These calculated values have been blurred a little, so none is exact.

Entry for B migration by the interstitial mechanism in In2O3 (Ia-3, bixbyite, charge +3): approximate r²SCAN barrier to long-range migration in three dimensions = about 1.9 eV.
Based on approximate r²SCAN, the migration energy along [0 0 1] for zirconium diffusing interstitially in zircon-type hafnium silicate (I41/amd, q = +2) is estimated at 0.84 eV.
Checked the approximate HSE06 migration energy along [1 -1 0] for fluorine diffusing interstitially in rutile titanium dioxide (P42/mnm, q = +1) (remark: At the highest saddle the closed shell isn't the lowest electronic state) and got 2.83 eV.
Our approximate HSE06 estimate of the E_mig within the (0 0 1) plane for tin diffusing interstitially in 4H-silicon carbide (P63mc, q = 0) (remark: r2SCAN's barrier changed by +0.55 eV from the smaller supercell to the larger, so it may not be converged in the cell's size) is about 2.6 eV.
With approximate HSE06, the barrier to long-range migration in three dimensions for antimony diffusing interstitially in diamond-cubic germanium (Fd-3m, q = +1) is 0.57 eV.
For the barrier to long-range migration in three dimensions for Hf migration by the interstitial mechanism in SiC (F-43m, 3C, charge +4), the approximate r²SCAN value is about 2.4 eV.
The approximate r²SCAN value of the barrier to long-range migration in three dimensions for Ca migration by the vacancy mechanism in Y2O3 (Ia-3, bixbyite, on Y's site, paired with a vacancy of Y, charge -4) (remark: The guest and the vacancy have formal charges of one sign, so they may repel, and be kept together only by the definition) is about 2.3 eV.
Using approximate r²SCAN, we find that the barrier to long-range migration in three dimensions for diffusion of the Cl_O-V_O complex in bixbyite yttrium oxide (Ia-3, q = +1) (remark: At the highest saddle the closed shell isn't the lowest electronic state; If the spin changes on the way, to 2 unpaired electrons, the barrier in r2SCAN could be as low as 2.29 eV) is about 2.18 eV.
The migration energy along [0 0 1] obtained with approximate r²SCAN for Sb migration by the interstitial mechanism in Si2N2O (Cmc21, orthorhombic, charge -1) is 1.0 eV.
The approximate r²SCAN result for the migration energy along [0 0 1] of copper diffusing interstitially in polar orthorhombic hafnium oxide (Pca21, q = +1) is 1.5 eV.
Here the migration energy along [0 0 1] for copper diffusing interstitially in rutile germanium dioxide (P42/mnm, q = +2, unpaired electrons: 1) is given by approximate HSE06 as about 0.35 eV.
